Neither calculated nor measured, every value below is a machine-learned model's estimate of what the named method would find. Some random noise has been added.

The ML-HSE data give the incremental binding energy (separate cluster and interstitial minus the combined complex, all neutral) for an interstitial Ru atom attached to a dopant-vacancy complex of composition SnV in diamond cubic Si (Fd-3m) as 2.92 eV.
Applied to a layer of Mo(110) on a substrate of Ni₂Si(100) with C at a coverage of 0.91 ML sandwiched between them (remark: not checked against measurements), ML-r²SCAN gives the work of adhesion (energy per area to part the interface into relaxed surfaces, leaving the impurity where the energy is lower) as 2.2 J m⁻².
For the interface between Mo(110) and YF₃(010) containing an amount of Cl equivalent to 1 ML (remark: this method failed a lab check: a work of adhesion's change between two substrates), the ML-r2SCAN+rVV10 work of separation (relaxed, with the impurity staying on whichever surface gives the lower energy) is 0.56 J m⁻².
In ML-r2SCAN+rVV10, the interfacial work of separation associated with the Bi(0001)/YOF(0001) stack with H at 4.5 atoms per nm² between the layers (remark: this method failed a lab check: a work of adhesion's change between two substrates) is 0.42 J m⁻².
Evaluating the relaxed separation energy per unit area for the Al(001)/Mo₂C(110) junction incorporating 0.19 ML of Si (remark: this method has passed no lab check, and failed one on pairs that react) with ML-r2SCAN+rVV10 gives 2.9 J m⁻².
The table lists the ML-r²SCAN relaxed work of separation (impurity left on the energetically preferred surface) for an overlayer of K(110) on TiAl-terminated Ti₃AlC(001) with a sheet density of 5.8e14 B atoms per cm² at the buried interface (remark: not checked against measurements) as about 0.86 J m⁻².
System: the Ag (fcc)/Ge(111) interface with a substitutional S atom (remark: an idealized interface); functional: ML-r²SCAN; interfacial segregation energy (energy at the preferred interface site, taking the semiconductor interior as zero): -1.7 eV.
